Approximate values: calculated results with some random noise added.

Our approximate HSE06 estimate of the binding energy (positive if they attract) (between neutral defects) for an In–Sb defect pair (In_Ge–Sb_Ge) in germanium-I is about 1.47 eV.
Here the transition level above valence band (+2/+1) for an Au–Ga defect pair (Au_Si–Ga_Si) in elemental silicon-I (remark: at or just beyond a band edge in HSE06) is given by approximate HSE06 as -0.08 eV.
Question: For an Al–vacancy defect pair (Al_Zn–V_Zn) in InGaZnO4 (indium gallium zinc oxide) (P2/m, an ordered alloy) (remark: the host may rearrange around v_Zn(0)), what is the binding energy (positive if they attract) (between neutral defects) in approximate HSE06? Answer: 2.83 eV.
Approximate HSE06 puts the segregation energy (from the interior of Si) for O_i at the Ge/Si(001) heterointerface (1.69×10¹⁴ per cm²) (remark: a nearly equal site gives another shift) at about -0.1 eV.
Next is a bilayer with BiOCl on top of GaSe, where approximate r2SCAN+rVV10 with HSE06 band edges puts the electron barrier from the lower sheet into the upper at about -1.2 eV.
Result for a substitutional gallium impurity at the a-Ti0.50(Si,Ge)0.50-on-Si0.5Ge0.5 contact (sample 14, atomic plane 4, Si site 1, first shell of 2 Ge and 2 Si), approximate r2SCAN (VASP, relaxed) level, segregation energy from the bulk: -0.35 eV.
Property: conduction offset (film less substrate); system: the R-3m CdCN2 (01-12)/P2/c GdTaO4 (001) heterojunction (remark: 4f levels left out); approximate r2SCAN+rVV10 with HSE06 band edges value: about 0.35 eV.
The approximate HSE06 data give the migration barrier (in all three dimensions) for Ge_i diffusion in bixbyite yttrium sesquioxide (Ia-3, net charge 0) as about 0.97 eV.
The metastable transition level below conduction band (0/-1) obtained with approximate HSE06 for F on O's site next to Mg on Zr's site in monoclinic ZrO2 (P21/c) is 3.63 eV.
